Estimates for ideal, clean interfaces

At the ML-r2SCAN+rVV10 level, I-42d CdSnAs2(100) on Pm-3m CsAu(100) shows a work of separation (WoS) of 1.01 J/m2.

According to ML-r2SCAN+rVV10, tetragonal MnPt (101) grown on cubic Fe (100) has a work of separation (WoS) of 3.53 J/m2.

According to ML-r2SCAN+rVV10, orthorhombic Zr2Se (010) grown on cubic Al (111) has a work of separation (WoS) of 2.34 J/m2.

At the ML-r2SCAN+rVV10 level, Pnnm CuSe2(010) on Ama2 Sr2SnS4(100) (remark: this method failed a lab check: work of separation) shows a work of separation (WoS) of 0.35 J/m2.

At the ML-r2SCAN+rVV10 level, hexagonal Co (0001) grown on cubic GeTe (111) (remark: this method failed a lab check: work of separation) shows a work of separation (WoS) of 1.43 J/m2.

According to ML-r2SCAN+rVV10, orthorhombic CaAg (010) grown on hexagonal Ti3AlC2 (0001) has a work of separation (WoS) of 2.01 J/m2.

According to ML-r2SCAN+rVV10, P42/mnm V8N(100) on Cmcm LaRh(010) has a work of separation (WoS) of 2.91 J/m2.

According to ML-r2SCAN+rVV10, orthorhombic CoB (210) grown on orthorhombic Sb2S3 (101) (remark: this method failed a lab check: work of separation) has a work of separation (WoS) of 1.38 J/m2.

At the ML-r2SCAN+rVV10 level, SiO2 (101) (P4_12_12) grown on trigonal Ge2Sb2Te5 (0001) shows a work of separation (WoS) of 0.68 J/m2.

At the ML-r2SCAN+rVV10 level, cubic Ag (111) grown on tetragonal CuAl2 (101) shows a work of separation (WoS) of 2.12 J/m2.

According to ML-r2SCAN+rVV10, cubic PdAs2 (100) grown on cubic CsAu (100) (remark: this method failed a lab check: work of separation) has a work of separation (WoS) of 1.1 J/m2.

According to ML-r2SCAN+rVV10, hexagonal Ru (10-11) grown on monoclinic Ir4Si5 (001) has a work of separation (WoS) of 4.24 J/m2.